Values estimated by a neural network for real and hypothetical materials

Crystal, Symmetry, Method, Refractive index anisotropy (Δn)
BeSi4O9, "Immm, orthorhombic", ML-DFT-r2SCAN, 0.013
SrAcInTiO6, "P21/m, monoclinic", "ML-PBE0, of the electrons alone, at long wavelengths", 0.023